Calculated results with some random noise added

| Formula | Space group | System | Method | Remark | Result |
|---|---|---|---|---|---|
| wurtzite AlN | P63mc | Be_Al substitutional defect and one C atom in place of a host N atom side by side | approximate HSE06 | Be_Al–C_N(+6) can rearrange into a lower defect; Be_Al–C_N(+6) may not be converged; Be_Al–C_N(+4) may not be converged | transition level above valence band (+6/+4) 0.34 eV |
| 3C-SiC | - | complex of substitutional Al on the Si sublattice and the C vacancy | approximate HSE06 | - | transition level for +1/0 relative to the VBM 2.35 eV |
| rutile GeO2 | P42/mnm | Si_Ge substitution paired with a vacant Ge site | approximate HSE06 | Si_Ge–v_Ge(+2) can rearrange into a lower defect; the host may rearrange around Si_Ge–v_Ge(0); Si_Ge–v_Ge can rearrange into a lower defect | +2/0 thermodynamic level (from VBM) -0.53 eV |
| corundum (Al2O3) | - | complex of Cl substituting for O and a Si atom occupying an Al site | approximate HSE06 | Cl_O–Si_Al(-2) has rearranged away from the named sites; the host may rearrange around Cl_O–Si_Al(-2) | thermodynamic -1/-2 level above the valence band 7.47 eV |
| monoclinic ZrO2 | P21/c | Mg_Zr substitution beside chlorine in place of one oxygen atom | approximate HSE06 | the host may rearrange around Cl_O–Mg_Zr(+1) | position of the +1/-1 level above the VBM 0.87 eV |
| HfZrO4 | Pc | nearest-neighbour configuration of a vacant O site and Al occupying one Zr site, an ordered alloy | approximate HSE06 | - | -1/-3 thermodynamic level (from VBM) 5.55 eV |
| wurtzite GaN | P63mc | substitutional Mn on the Ga site as a nearest neighbour of the Ga_i defect | approximate HSE06 | Mn_Ga–Ga_i(+2) has rearranged away from the named sites; Mn_Ga–Ga_i(+1) has rearranged away from the named sites | thermodynamic +2/+1 level above the valence band 2.74 eV |
| quartz (SiO2) | P3221 | C-on-Si substitution and a single Si vacancy on neighbouring sites | approximate HSE06 | C_Si–v_Si(-3) may not be converged; C_Si–v_Si(-4) may not be converged; C_Si–v_Si can rearrange into a lower defect | (-3/-4) level measured from the valence band maximum 5.88 eV |
| 2H-WSe2 | P63/mmc | Re substituting for W next to Cl at a site normally held by Se | approximate HSE06 | at or just beyond a band edge in HSE06 | 0/-1 thermodynamic level (from VBM) 1.66 eV |
| polar orthorhombic HfO2 | - | complex of Al in place of one Hf atom and an O vacancy | approximate HSE06 | - | position of the -1/-3 level above the VBM 5.69 eV |
| C-type Y2O3 | - | substitutional F on the O sublattice beside a F atom occupying an O site | approximate HSE06 | - | transition level above valence band (-1/-2) 5.51 eV |
| diamond cubic Si | - | substitutional Au on the Si sublattice | approximate HSE06 | at or just beyond a band edge in HSE06 | thermodynamic -1/-2 level above the valence band 1.03 eV |